formula  symmetry  case  method  remark  result
Y$_{4}$BeNi$_{3}$F$_{19}$  C2/c  -  ML-r2SCAN  -  compression modulus 91 GPa
AlSb (001)–AuIn$_{2}$ interface  -  -  ML-r²SCAN with HSE06 band edges  this method failed a lab check  n-type SBH 1.0 eV
GaF$_{3}$ (gallium(III) fluoride)  R$\bar{3}$c  F vacancy (VF), in the growth environment that most promotes this defect  ML-r²SCAN with HSE06 band edges  further charges may be stable  formation energy with the Fermi level at midgap -0.3 eV
Ni$_{2}$RhB  C2/m  -  ML-r2SCAN  -  electron-phonon resistivity at 300 K 18 μΩ·cm
AlGaSb (37.5% Al)/GaAsSb (25% Sb) heterojunction, coherently strained to (001)-oriented GaSb  -  -  ML-HSE06 with spin–orbit coupling  this method failed a lab check  CBO (GaAs$_{0.75}$Sb$_{0.25}$ relative to Al$_{0.375}$Ga$_{0.625}$Sb) -1.0 eV
LaScO$_{3}$/Ba$_{0.5}$Sr$_{0.5}$TiO$_{3}$ heterojunction, coherently strained to (001)-oriented KTaO$_{3}$  -  -  an ML model of a dielectric-dependent hybrid with spin–orbit coupling  this method failed a lab check  VBO (LaScO$_{3}$ relative to Ba$_{0.5}$Sr$_{0.5}$TiO$_{3}$) -0.3 eV
Nd$_{2}$RuPb  Imm2  -  ML-r2SCAN  -  E$_{f}$ -0.4 eV atom⁻¹
Ba3In2WO9  P-3m1  -  ML-r2SCAN  -  r2SCAN high-frequency relative permittivity 4.5
CoSi$_{2}$ (111)/single-layer PdS$_{2}$ junction  -  -  ML-r²SCAN+rVV10 with HSE06 band edges  this method failed a lab check  n-type SBH 0.8 eV
film of pyrite-type PtAs$_{2}$ (110) on ScInN$_{2}$ (010) [Pmc2$_{1}$] [wurtzite (10-10)]  -  -  ML-r²SCAN+rVV10  this method failed a lab check  work per unit area to separate the interface into two free surfaces 1.9 J/m^2
Mn$_{2}$Zr$_{3}$Si  P6$_{3}$/mmc  -  ML-PBEsol with spin–orbit coupling  -  electron-phonon resistivity at 300 K 126 μΩ·cm
Ca (111)/MoN (10$\bar{1}$1) (δ-MoN type) stack  -  -  ML-r²SCAN+rVV10  this method failed a lab check  reversible work per unit area to separate the interface into two free surfaces 2.5 J/m^2
Sc4Al7AgBi7Pt12  R3m  -  ML-r2SCAN  -  compression modulus 117 GPa
Ta$_{3}$CoTe$_{2}$S$_{2}$  Cmm2  -  ML-r2SCAN  -  orientation-averaged linear expansion coefficient α(300 K) 9 ppm/K
amorphous zirconium silicon yttrium oxide (Si/(Zr+Si+Y) = 0.36, Y/(Zr+Si+Y) = 0.11)  -  -  ML-r²SCAN with HSE06's shift  a learned potential made the glass; this method failed a lab check  estimated optical band gap (Tauc) 5.5 eV
monolayer phosphorene on Rh(110)  -  -  ML-r²SCAN+rVV10  -  unrelaxed separation energy per unit area 5.0 J/m^2
HgGa4As4Se  R3m  (11-20) surface, from the bulk band edges  ML-r²SCAN+rVV10  -  E$_{vac}$ − E$_{VBM}$ 5.2 eV
RhPd$_{3}$Sb$_{2}$  C2/m  -  ML-r2SCAN  -  estimated bandgap energy 0.0 eV
Hf$_{4}$V$_{2}$Zn$_{3}$Pt$_{8}$  P1  -  ML-r2SCAN  -  estimated bandgap energy 0.0 eV
AlGaAs (43.75% Al)/SiGe (50% Ge) heterojunction, coherently strained to (001)-oriented Si$_{0.5}$Ge$_{0.5}$  -  -  ML-HSE06 with spin–orbit coupling  this method failed a lab check  VBO (Al$_{0.4375}$Ga$_{0.5625}$As relative to Si$_{0.5}$Ge$_{0.5}$) -0.3 eV
TlMoO4F  C2/m  -  ML-r2SCAN  -  E$_{f}$ -1.8 eV atom⁻¹
ZrO$_{3}$  P2$_{1}$/m  O vacancy (VO), in the growth environment that most promotes this defect  ML-r²SCAN+rVV10 with HSE06 band edges  further charges may be stable  formation energy with the Fermi level at midgap 0.5 eV
Lu$_{2}$O$_{3}$ (lutetium(III) oxide)  C2/m  (100) face, from the bulk band edges  ML-HSE06  -  E$_{vac}$ − E$_{VBM}$ 6.8 eV
GdBi$_{2}$O$_{4}$I  P4/mmm  -  ML-r2SCAN  -  modulus of elasticity in shear 40 GPa
InP (001)–NbPt$_{2}$ interface  -  -  ML-r2SCAN  -  interfacial energy 0.8 J/m^2
CeHfO$_{4}$  I4$_{1}$/a  O vacancy (VO)  ML-r²SCAN with HSE06 band edges  further charges may be stable  ε(0/-) − E$_{v}$ 3.3 eV
Ho$_{2}$Fe(SO$_{4}$)$_{2}$(MoO$_{3}$)$_{2}$  P$\bar{1}$  -  ML-r²SCAN and HSE06  -  ε$_{∞}$ 3.6
BePO$_{2}$N  Cm  interstitial Be diffusion, ion charge: 1, path: the easiest  ML-HSE06 on a learned potential's paths  -  migration barrier E$_{m}$ 0.7 eV
ZnSeTe (25% Te)/Al$_{0.375}$Ga$_{0.625}$As$_{0.6875}$Sb$_{0.3125}$ heterojunction, coherently strained to (001)-oriented In$_{0.75}$Al$_{0.25}$As$_{0.1875}$P$_{0.8125}$  -  -  ML-HSE06 with spin–orbit coupling  this method failed a lab check  CBO (Al$_{0.375}$Ga$_{0.625}$As$_{0.6875}$Sb$_{0.3125}$ relative to ZnSe$_{0.75}$Te$_{0.25}$) 0.1 eV
a-Te-As-Ge (39 at.% As and 17 at.% Ge, balance Te)  -  -  an ML model of a learned potential  -  specific mass 5.1 g/cc
Ca$_{2}$SF$_{2}$  P$\bar{3}$m1  -  ML-r2SCAN  -  compression modulus 75 GPa
Rb2IrCl4F2  C2/m  -  ML-r²SCAN+rVV10  -  E$_{f}$ -1.8 eV atom⁻¹